Crystal & Symmetry & System & Method & Remark & Formation energy at the VBM for charge state +1 [eV] \\
\hline
Sr$_{3}$Ti$_{2}$O$_{7}$ & I4/mmm, No. 139 & point defect Nb$_{Ti}$, at the chemical potential limit most favorable to the defect & ML-r2SCAN with HSE06 band edges & further charges may be stable & -2.78 \\
Ga$_{4}$TiO$_{8}$ & C2/m, No. 12 & point defect N$_{O}$, at the chemical potential limit most favorable to the defect & ML-r2SCAN with HSE06 band edges & further charges may be stable & 1.60 \\
SrY2S4 & Pnma & Cl on S's site, in the growth that favours it most & ML-r2SCAN with HSE06 band edges & further charges may be stable & -2.06 \\
Sc$_{2}$GeTe & I$\bar{4}$2d, No. 122 & point defect Ge$_{Sc}$, at the chemical potential limit most favorable to the defect & ML-r2SCAN+rVV10 with HSE06 band edges & further charges may be stable & 1.53 \\
Cu2WS4 & I-42m & N on S's site, in the growth that favours it most & ML-r2SCAN+rVV10 with HSE06 band edges & further charges may be stable & 3.19 \\
SbGaP$_{2}$ & P$\bar{4}$m2, No. 115 & point defect H$_{i}$, at the chemical potential limit most favorable to the defect & ML-r2SCAN with HSE06 band edges & further charges may be stable & 1.34 \\
Li$_{2}$Te$_{2}$O$_{7}$ & P$\bar{1}$, No. 2 & point defect F$_{O}$, at the chemical potential limit most favorable to the defect & ML-r2SCAN with HSE06 band edges & further charges may be stable & -1.68 \\
NdScO$_{3}$ & C2/c, No. 15 & substitutional Co on the Nd site, in the growth regime where the defect forms most readily & ML-r2SCAN with HSE06 band edges & further charges may be stable & 0.62 \\
Sr9Cu2Zn4O14 & C2/m & La on Sr's site, in the growth that favours it most & ML-r2SCAN with HSE06 band edges & further charges may be stable & -1.61 \\
In7GaAs8 & F-43m & Si on Ga's site, in the growth that favours it most & ML-r2SCAN+rVV10 with HSE06 band edges & further charges may be stable & -0.15 \\
KNbReF$_{10}$ & C2/c, No. 15 & point defect Re$_{i}$, at the chemical potential limit most favorable to the defect & ML-r2SCAN with HSE06 band edges & further charges may be stable & 1.88 \\
MgInGaO4 & Cm & In vacancy, in the growth that favours it most & ML-r2SCAN with HSE06 band edges & further charges may be stable & 4.76 \\
GaAl$_{2}$N$_{3}$ & Cc, No. 9 & point defect C$_{N}$, at the chemical potential limit most favorable to the defect & ML-r2SCAN with HSE06 band edges & further charges may be stable & 2.50 \\
In4AsP3 & Amm2 & N on P's site, in the growth that favours it most & ML-r2SCAN+rVV10 with HSE06 band edges & further charges may be stable & 2.18 \\
Mg$_{6}$SeS$_{5}$ & C2/m, No. 12 & point defect Co$_{S}$, at the chemical potential limit most favorable to the defect & ML-r2SCAN with HSE06 band edges & further charges may be stable & 0.42 \\
AgCuCdGeSe$_{4}$ & I$\bar{4}$, No. 82 & point defect Mg$_{Cu}$, at the chemical potential limit most favorable to the defect & ML-r2SCAN+rVV10 with HSE06 band edges & further charges may be stable & -0.08 \\